Every entry in this file is a machine-learned estimate of what the listed functional would return, not a calculated or measured result. Some random noise has been added.

The impurity-modified work of separation for the interface between Sc(0001) and W₂C(111) (ζ-Fe2N structure) containing Zr at an areal density of 6.8 nm^-2 (remark: this method has passed no lab check, and failed one on pairs that react), according to ML-estimated r²SCAN+rVV10, is 3.3 J m⁻².
Using ML-estimated r²SCAN, we find that the relaxed film-substrate work of separation for a film of Cu(111) on RhSi(001) (FeSi structure) with 8.0e14 N atoms per square centimetre at the interface (remark: not checked against measurements) is 1.34 J m⁻².
Density functional theory with ML-estimated HSE puts the binding energy of the complex for neutral defects (energy released on pairing) for Re on Ge's site next to interstitial Au in zinc-blende SiGe (F-43m, an ordered alloy) at 1.3 eV.
The ML-estimated HSE result for the neutral-state binding energy of an extra Mn atom on the monolayer next to an adsorbed Cr atom in MoSe₂ monolayer is 0.49 eV.
Property: binding energy Eb for neutral pair from neutral constituents (energy cost of separating the pair); system: Hf on Si's site next to interstitial Al in 4H-SiC (P63mc); ML-estimated HSE value: about 0.6 eV.
Evaluating the association energy (neutral pair from neutral constituents, energy released on pairing) for a vacancy–cadmium defect pair (V_N–Cd_B) in c-boron nitride with ML-estimated HSE gives 8.0 eV.
Entry for the Bi(0001)-on-Sc-ended ScB₂(0001) (aluminium diboride structure) interface carrying 9.9 H atoms per square nanometre (remark: not checked against measurements): ML-estimated r²SCAN separation energy per unit area (after relaxation, impurity kept on the side that minimizes the energy) = 0.5 J m⁻².
The short answer is that the ML-estimated HSE pairing energy (positive = bound) for neutral pair from neutral constituents for Al on Si's site next to O on Si's site in diamond cubic Si (Fd-3m) is about 1.8 eV.
Question: For a single Al interstitial located at the Ge(001)/Zr₂Si boundary (remark: an idealized interface), what is the interface segregation energy in ML-estimated r²SCAN? Answer: -2.3 eV.
The ML-estimated r²SCAN+rVV10 functional places the relaxed film-substrate work of separation for La(111)/VB(101) (CrB structure) with a sheet density of 5.9e14 N atoms per cm² between film and substrate (remark: this method has passed no lab check, and failed one on pairs that react) at 2.4 J m⁻².
ML-estimated r²SCAN | Au(111) bonded to SnO₂(101) (rutile structure) with 0.13 ML of Si in between (remark: not checked against measurements) | relaxed work of separation (impurity left on the energetically preferred surface) | 0.1 J m⁻²
The value we adopt for the ML-estimated HSE binding energy (positive if they attract) (between neutral defects) of interstitial Mo next to interstitial vanadium in ZrSiO4 (I41/amd) is about 1.21 eV.
The ML-estimated r²SCAN interface segregation energy (referenced to the dopant inside the semiconductor, negative if the best interface site attracts it) for an extra Na atom between lattice sites located at the Si(001)/TiRh₃ boundary (remark: an idealized interface) is -2.7 eV.
